crystal; functional; remark; rigid work of separation [J/m^2]
GaZr electrode on a-ZrO2, interfacial oxygen 2 nm⁻²; ML-r2SCAN meta-GGA; a learned potential made the glass; 3.56
Al3Sr electrode on a-HfO2; ML-r2SCAN meta-GGA; a learned potential made the glass; 1.93
crystalline PtNbN2 on amorphous ZrO2; ML-r2SCAN meta-GGA; a learned potential made the glass; 2.18
BeHf on amorphous HfSiO4; ML-r2SCAN meta-GGA; a learned potential made the glass; 2.93
In3Ca electrode on a-ZrO2; ML-r2SCAN meta-GGA; a learned potential made the glass; 1.72
Al3Re electrode on a-ZrO2; ML-r2SCAN meta-GGA; a learned potential made the glass; 2.19
IrTa on amorphous HfSiO4; ML-r2SCAN meta-GGA; a learned potential made the glass; 2.08
crystalline WZrC2 on amorphous HfO2; ML-r2SCAN meta-GGA; a learned potential made the glass; 1.85
crystalline RuTa electrode on a-Al2O3, interfacial oxygen 4.5 nm⁻²; ML-r2SCAN meta-GGA; a learned potential made the glass; 2.47
crystalline W3TaC4 electrode on a-ZrO2, interfacial oxygen 4.5 nm⁻²; ML-r2SCAN meta-GGA; a learned potential made the glass; 3.33
Au3Hf electrode on a-HfSiO4; ML-r2SCAN meta-GGA; a learned potential made the glass; 1.13
Ba3Ti electrode on a-HfSiO4; ML-r2SCAN meta-GGA; a learned potential made the glass; 2.69
crystalline TaWN2 electrode on a-HfO2; ML-r2SCAN meta-GGA; a learned potential made the glass; 1.36
crystalline TiZrC2 electrode on a-SiO2; ML-r2SCAN meta-GGA; a learned potential made the glass; 0.98
crystalline V3NbC4 electrode on a-Al2O3, interfacial oxygen 7 nm⁻²; ML-r2SCAN meta-GGA; a learned potential made the glass; 2.03
crystalline Ta3Zr on amorphous HfO2; ML-r2SCAN meta-GGA; a learned potential made the glass; 3.39